# Approximate values from a learned model (not calculations)

ML-RPBE run on CaB2C2 (Pbcn), (100) surface finished: adsorption energy of C by RPBE = 3.60 eV
an ML model of the study of adsorption in HSE06 (starting from r²SCAN's structures) run on Sc2Si5 (scandium silicide) (Pmmn, orthorhombic), (112) face finished: adsorption energy of CH3 by HSE06 = 0.09 eV
ML-RPBE run on AuGaSi2Sb4(100) surface (I-4, tetragonal) finished: adsorption energy of CO by RPBE = -0.38 eV
ML-RPBE run on La3Mn4Fe14In4Sn14 (Amm2), (111) surface finished: adsorption energy of O by RPBE = -0.82 eV